Estimates, from a fitted model

For each compound: ML-estimated Debye characteristic temperature [kelvin]; ML-estimated volume modulus [GPa]; ML-estimated thermal conductivity [W m⁻¹ K⁻¹]
Ba$_{2.94}$Cu$_{0.06}$Fe$_{2}$Si$_{3}$O$_{12}$ 421 90 3.3
GeMoTiVZr 373 151 15
Hf5In2Fe 225 114 8
Ta$_{13}$La 241 173 17
ZrP$_{0.91}$S$_{1.09}$ 426 120 6.9
Sn$_{0.99}$Co$_{0.01}$S$_{2}$ 228 29.9 4.1
Bi3S4 185 37.9 2.5
CoPd$_{2}$Ho (Fm$\bar{3}$m) 259 135 32
BaLuAgTe3 170 38.4 0.80
Cu$_{2}$BaP$_{2}$ 307 65 15
Eu$_{0.9}$Mg$_{0.1}$Ni$_{2}$P$_{2}$ 294 97 15
As$_{0.02}$CoNiP$_{0.98}$ 438 195 6.8
FeNiN$_{2}$ (Pm$\bar{3}$m) 484 187 29
HfPSe 329 108 3.9
Al2Ni (Pnnm) 498 123 71
Ge$_{17}$Rh$_{10}$ 344 147 11